Rough figures, taken from calculations and perturbed at random

{"formula": "HfO2", "sg": "Pca21", "case": "complex of a C-on-O substitution and a Mg-on-Hf substitution", "xc": "approximate HSE", "remark": "the host may rearrange around Mg_Hf(0)", "complex binding energy (> 0 is attractive) for neutral defects [eV]": 5.23}
{"formula": "4H-SiC", "case": "complex of a F-on-C substitution and a P-on-Si substitution", "xc": "approximate HSE", "complex binding energy (> 0 is attractive) for (F_C–P_Si)^+ formed from F_C^0 + P_Si^+ [eV]": 1.08}
{"formula": "C", "sg": "Fd-3m", "case": "complex of a substitutional B atom and a substitutional Be atom", "xc": "approximate HSE", "complex binding energy (> 0 is attractive) for (B_C–Be_C)^2- formed from B_C^- + Be_C^- [eV]": -1.26}
{"formula": "alpha-GaN", "case": "complex of a Be-on-Ga substitution and a Li-on-Ga substitution", "xc": "approximate HSE", "complex binding energy (> 0 is attractive) for n-type limit, E_F = E_c [eV]": -0.81}
{"formula": "α-Al2O3", "sg": "R-3c", "case": "Y on Al's site next to Zn on Al's site", "xc": "approximate HSE", "complex binding energy (> 0 is attractive) for p-type limit, E_F = E_v [eV]": 0.26}
{"formula": "2H-MoS2", "case": "complex of an O-on-S substitution and a Ti-on-Mo substitution", "xc": "approximate HSE", "complex binding energy (> 0 is attractive) for (O_S–Ti_Mo)^- formed from O_S^0 + Ti_Mo^- [eV]": 0.36}
{"formula": "bixbyite In2O3", "case": "complex of a Mg-on-In substitution and a Ti-on-In substitution", "xc": "approximate HSE", "complex binding energy (> 0 is attractive) for neutral defects [eV]": 2.3}
{"formula": "β-Ga2O3", "sg": "C2/m", "case": "complex of a S-on-O substitution and a Zr-on-Ga substitution", "xc": "approximate HSE", "remark": "S_O–Zr_Ga(+5) may not be converged; the host may rearrange around S_O–Zr_Ga(+5); S_O(+4) may not be converged; the host may rearrange around S_O(+4)", "complex binding energy (> 0 is attractive) for (S_O–Zr_Ga)^5+ formed from S_O^4+ + Zr_Ga^+ [eV]": -1.71}
{"formula": "ordered Hf0.5Zr0.5O2", "sg": "Pc", "case": "complex of a F-on-O substitution and a Sr-on-Hf substitution, an ordered alloy", "xc": "approximate HSE", "complex binding energy (> 0 is attractive) for neutral defects [eV]": 4.18}
{"formula": "zinc-blende GaAs", "sg": "F-43m", "case": "Se on As's site next to Si on Ga's site", "xc": "approximate HSE", "complex binding energy (> 0 is attractive) for neutral defects [eV]": -0.07}